Output of a DFT surrogate for known or invented materials.

Crystal & Functional & Remark & Electron barrier [eV] \\
\hline
Pm$\bar{3}$m TaIr$_{3}$ (110) on a C2/m MgMoO$_{4}$ (110) substrate & ML-r²SCAN+rVV10 with HSE06 band edges & this method failed a lab check & 1.13 \\
Fm$\bar{3}$m Yb (111) on a R$\bar{3}$m Bi$_{2}$Se$_{3}$ (0001) substrate & ML-r²SCAN+rVV10 with HSE06 band edges & this method failed a lab check & -0.67 \\
Pm$\bar{3}$m Ti$_{3}$AlC (100) on a Pnma CaSnO$_{3}$ (010) substrate & ML-r²SCAN+rVV10 with HSE06 band edges & this method failed a lab check & 0.49 \\
R$\bar{3}$m B$_{13}$C$_{2}$ (01$\bar{1}$2) on a P$\bar{3}$m1 La$_{2}$O$_{3}$ (01$\bar{1}$1) substrate & ML-r²SCAN+rVV10 with HSE06 band edges & this method failed a lab check & 1.83 \\
R$\bar{3}$m Sb (01$\bar{1}$5) on an Imma Zn$_{2}$SnO$_{4}$ (010) [spinel (110)] substrate & ML-r²SCAN+rVV10 with HSE06 band edges & this method failed a lab check & 0.32 \\
P4/mmm TiAl (001) on a R$\bar{3}$m RbLaSe$_{2}$ (10$\bar{1}$4) substrate & ML-r²SCAN+rVV10 with HSE06 band edges & this method failed a lab check & 0.29 \\
Cmcm Hf$_{3}$AlN (001) on a F$\bar{4}$3m BP (111)B substrate & ML-r²SCAN+rVV10 with HSE06 band edges & this method failed a lab check & 0.87 \\
P$\bar{3}$m1 Sc$_{2}$C (01$\bar{1}$1) on a Fm$\bar{3}$m PbSe (100) substrate & ML-r²SCAN+rVV10 with HSE06 band edges & this method failed a lab check & -0.30 \\
Pm$\bar{3}$m ZrRh$_{3}$ (111) on a F$\bar{4}$3m SiGe (110) substrate & ML-r²SCAN+rVV10 with HSE06 band edges & this method failed a lab check & 0.75 \\
Fm$\bar{3}$m Rh (110) on a R3c BaB$_{2}$O$_{4}$ (11$\bar{2}$0) substrate & ML-r²SCAN+rVV10 with HSE06 band edges & this method failed a lab check & 2.75 \\
Fm$\bar{3}$m Pd (111) on a R$\bar{3}$m KNdTe$_{2}$ (0001) substrate & ML-r²SCAN+rVV10 with HSE06 band edges & this method failed a lab check; 4f levels left out & 1.76 \\
Fddd TiGe2(001) on Fm-3m NaCl(100) & ML-r²SCAN+rVV10 with HSE06 band edges & this method failed a lab check & 2.20 \\
Pm$\bar{3}$m VTc (110) on an I4$_{1}$/a BaAu$_{2}$O$_{4}$ (110) substrate & ML-r²SCAN+rVV10 with HSE06 band edges & this method failed a lab check & 1.14 \\
P63/mmc Mg(0001) on C2/c Bi2Se3O10(11-1) & ML-r²SCAN+rVV10 with HSE06 band edges & this method failed a lab check & 0.76 \\
P213 RhSi(110) on P-4m2 CdZnTe2(100) [zincblende (110)] & ML-r²SCAN+rVV10 with HSE06 band edges & this method failed a lab check & 0.68 \\
Im$\bar{3}$m Mo (100) on a F$\bar{4}$3m InP (110) substrate & ML-r²SCAN+rVV10 with HSE06 band edges & this method failed a lab check & 0.49 \\
Fm-3m CoSi2(111) on Fm-3m SrO(100) & ML-r²SCAN+rVV10 with HSE06 band edges & this method failed a lab check & 1.90 \\
P4$_{2}$/mnm RuO$_{2}$ (110) on a P4$_{1}$2$_{1}$2 TeO$_{2}$ (101) substrate & ML-r²SCAN+rVV10 with HSE06 band edges & this method failed a lab check & 2.26 \\
P6$_{3}$/mmc Re (10$\bar{1}$1) on an Im$\bar{3}$ CoSb$_{3}$ (110) substrate & ML-r²SCAN+rVV10 with HSE06 band edges & this method failed a lab check & 0.59 \\
P6/mmm ThIr$_{5}$ (0001) on a P4$_{2}$/nmc HfO$_{2}$ (001) substrate, lattice match 3 & ML-r²SCAN+rVV10 with HSE06 band edges & this method failed a lab check & 2.11 \\
P6$_{3}$/mmc MnSb (10$\bar{1}$0) on a C2/c Y$_{2}$SiO$_{5}$ (10$\bar{1}$) substrate & ML-r²SCAN+rVV10 with HSE06 band edges & this method failed a lab check & 2.49 \\
Im$\bar{3}$m W (100) on an I$\bar{4}$2d CuPN$_{2}$ (101) substrate & ML-r²SCAN+rVV10 with HSE06 band edges & this method failed a lab check & 1.86 \\
Cmcm TiSi$_{2}$ (021) on a P4/mmm TlAlF$_{4}$ (001) substrate & ML-r²SCAN+rVV10 with HSE06 band edges & this method failed a lab check & 2.67 \\
P6$_{3}$/mmc AuSn (0001) on a R3m MoS$_{2}$ (0001) substrate & ML-r²SCAN+rVV10 with HSE06 band edges & this method failed a lab check & 0.48 \\